A fitted model's guesses for known or invented materials

compound; space group; system; theory; remark; result
amorphous 56.1HfO2–25.2Al2O3–18.7Sc2O3 (mol%); -; -; ML-r²SCAN; a learned potential made the glass; total dielectric constant (electronic + ionic) 15.9
CaCu2Zn5; Immm; -; ML-r²SCAN; -; elastic shear modulus 24.5 GPa
intermetallic TiPd2; Fd-3m, cubic; neutral missing Pd atom, under palladium-rich conditions; ML-r²SCAN; -; defect formation enthalpy ΔHf 1.90 eV
Tm2Te4O11; C2/c; -; ML-r²SCAN; -; CBM effective mass 2.15 m_e